Rough figures, taken from calculations and perturbed at random

crystal; symmetry; case; method; remark; result
monoclinic HfO2; P21/c; extra, interstitial lithium atom beside a hafnium vacancy; approximate HSE06; "the host may rearrange around v_Hf–Li_i(+2); a lower state of v_Hf–Li_i(+2) may be missing; the host may rearrange around v_Hf–Li_i(+1)"; depth of the +2/+1 level below the CBM 5.27 eV
rutile TiO2; P42/mnm; complex of an Al_Ti substitution and a H interstitial; approximate HSE06; sensitive to the host's soft mode; distance of the +1/0 level below the conduction band 2.94 eV
c-In2O3; -; vacancy left by a missing In atom and Si on the In sublattice on neighbouring sites; approximate HSE06; "the host may rearrange around Si_In–v_In(+3); the host may rearrange around Si_In–v_In(+2)"; transition level below conduction band (+3/+2) 2.1 eV
bulk hexagonal BN; -; single H interstitial adjacent to O occupying one N site; approximate HSE06; -; transition level below conduction band (+1/0) 4.95 eV
wurtzite GaN; -; Ge occupying one Ga site with one Mn atom in place of a host Ga atom as its nearest neighbour; approximate HSE06; -; E_C − ε(+2/+1) 2.66 eV
zircon, ZrSiO4; -; N on O's site next to P on Si's site; approximate HSE06; "N_O–P_Si(+5) may not be converged; the host may rearrange around N_O–P_Si(+3); the host may rearrange around N_O–P_Si(+5)"; energy of the +5/+3 transition below the conduction band bottom 5.8 eV